Surrogate-model predictions

| formula | functional | remark | ideal work of separation [J/m2] |
|---|---|---|---|
| cubic SrTl(110) grown on monoclinic TiS3(001) | estimated r2SCAN+rVV10 | this method failed a lab check: work of separation | 1.16 |
| hexagonal MoC(10-10) grown on cubic HgF2(110) | estimated r2SCAN+rVV10 | this method failed a lab check: work of separation | 1.54 |
| orthorhombic V2C(110) grown on orthorhombic RuP2(010) | estimated r2SCAN+rVV10 | this method failed a lab check: work of separation | 4.61 |
| hexagonal BaAg5(10-10) grown on face-centered cubic Ac(111) | estimated r2SCAN+rVV10 | - | 2.01 |
| hexagonal NiAs(10-11) grown on tetragonal CuBSe2(110) | estimated r2SCAN+rVV10 | this method failed a lab check: work of separation | 0.82 |
| cubic YZn(110) grown on cubic CoGa(111) | estimated r2SCAN+rVV10 | - | 3.68 |
| Pbcn Rh2O3(100) on P63mc AlN(11-20) | estimated r2SCAN+rVV10 | - | 3.94 |
| tetragonal PdHg(101) grown on hexagonal close-packed Lu(10-10) | estimated r2SCAN+rVV10 | - | 3.23 |
| Fm-3m Pb(111) on F-43m InP(110) | estimated r2SCAN+rVV10 | this method failed a lab check: work of separation | 0.73 |
| tetragonal VNi3(001) grown on NaCl-type NaH(100) | estimated r2SCAN+rVV10 | this method failed a lab check: work of separation | 1.53 |
| orthorhombic PtGe2(110) grown on A15 W(110) | estimated r2SCAN+rVV10 | - | 3.7 |
| hexagonal YSi2(10-10) grown on cubic LaS(100) | estimated r2SCAN+rVV10 | - | 1.53 |
| Fm-3m Au(111) on Pm-3m KHgF3(100) | estimated r2SCAN+rVV10 | this method failed a lab check: work of separation | 1.06 |
| orthorhombic YSi(010) grown on face-centered cubic Pb(100) | estimated r2SCAN+rVV10 | - | 1.38 |
| cubic ZrB12(111) grown on α-W(110) | estimated r2SCAN+rVV10 | - | 6.42 |
| trigonal BaMg2As2(0001) grown on rhombohedral NaYS2(0001) | estimated r2SCAN+rVV10 | - | 0.47 |
| cubic CsAu(110) grown on tetragonal AlInAs2(001) [zincblende (100)] | estimated r2SCAN+rVV10 | - | 0.74 |
| P63/mmc Ti2AlN(0001) on Fm-3m LaS(100) | estimated r2SCAN+rVV10 | - | 2.1 |
| β-MoTe2(001) grown on orthorhombic V6Si5(011) | estimated r2SCAN+rVV10 | - | 0.96 |
| orthorhombic Ag3PS4(010) grown on trigonal ZrSe2(0001) | estimated r2SCAN+rVV10 | - | 0.28 |
| Pnma Co2Si(100) on P21/m MoTe2(001) | estimated r2SCAN+rVV10 | - | 1.72 |
| molybdenum disilicide-structured MoSi2(001)–Ca(001) interface | estimated r2SCAN+rVV10 | this method has passed no lab check, and failed one on pairs that react | 2.49 |
| CsCl-type TbMg(110) grown on cubic TaN(100) | estimated r2SCAN+rVV10 | - | 2.29 |
| face-centered cubic Ni(100) grown on orthorhombic CsO(011) | estimated r2SCAN+rVV10 | this method failed a lab check: work of separation | 0.53 |
| hexagonal NbSe2(0001) grown on tetragonal NiF2(100) | estimated r2SCAN+rVV10 | this method failed a lab check: work of separation | 0.33 |
| NaCl-type ThSe(100) grown on cubic YPd3(111) | estimated r2SCAN+rVV10 | - | 2.08 |
| fluorite-type PtIn2(111) grown on rhombohedral RbDyO2(0001) | estimated r2SCAN+rVV10 | this method failed a lab check: work of separation | 0.37 |
| tetragonal BaTiO3(100) grown on orthorhombic PtGeSe(100) | estimated r2SCAN+rVV10 | - | 1.01 |
| trigonal IrGe4(10-11) grown on cubic YB6(110) | estimated r2SCAN+rVV10 | - | 1.93 |
| rhombohedral SrUO4(01-12) grown on tetragonal Bi2O2Te(101) | estimated r2SCAN+rVV10 | - | 0.63 |
| P63/m Nb3Te4(10-10) on P-4m2 HgCdTe2(100) [zincblende (110)] | estimated r2SCAN+rVV10 | this method failed a lab check: work of separation | 0.78 |
| cubic NiAl(110) grown on cubic AuZn(100) | estimated r2SCAN+rVV10 | - | 2.69 |